- interface of Zn0.9375Cd0.0625S0.375Se0.625 with Si0.46875Ge0.40625Sn0.125, strained to Ge (110): ML-HSE06 with spin–orbit coupling (remark: this method failed a lab check) conduction band step from Zn0.9375Cd0.0625S0.375Se0.625 to Si0.46875Ge0.40625Sn0.125 -0.09 eV
- zinc silicon phosphide in P63, No. 173: ML-HSEsol (remark: without LO-TO splitting) highest-frequency Γ mode without LO–TO splitting 524 cm^-1
- melt-quenched amorphous Ga26S17Se22Te35: ML-r2SCAN+D3 (remark: a learned potential made the glass) formation energy -0.31 eV/atom
- amorphous Sb29As13S58: ML-r2SCAN+D3 (remark: a learned potential made the glass) formation energy -0.17 eV/atom
- Pd3Pb/AlGaAs2(001) Schottky junction: ML-r2SCAN with HSE06 band edges (remark: this method failed a lab check) E_c − E_F at the interface 0.97 eV
- Be3As2 in P-4m2, at 300 K: ML-r2SCAN+rVV10 isotope-pure lattice thermal conductivity (LTC) 18.4 W/m-K
- melt-quenched amorphous Al10Se38Te52: ML-r2SCAN+rVV10 (remark: a learned potential made the glass) ρ 5.06 g/cm3
- CdCuAgSiSe4 in I-4, No. 82, Y_{Cd} center: ML-hybrid DFT (HSE06) (remark: further charges may be stable) ε(+/0) − E_v 1.36 eV
- interface of In0.0625Ga0.9375As0.75P0.25 with InxAl1−xP (x = 0.5), strained to GaAs (001): ML-HSE06 with spin–orbit coupling (remark: this method failed a lab check) conduction band step from In0.0625Ga0.9375As0.75P0.25 to In0.5Al0.5P 0.09 eV
- I4/mmm In(110) on Ia-3 La2O3(110): ML-r2SCAN+rVV10 (remark: this method failed a lab check) interface separation energy 0.91 J/m^2
- interface between CoGa and a-Al2O3: ML-DFT (r2SCAN) (remark: a learned potential made the glass; this method failed a lab check) gate electrode EWF 4.04 eV
- AgZnCdSiTeO3 in P1: ML-r2SCAN+rVV10 estimated band-gap energy 0.30 eV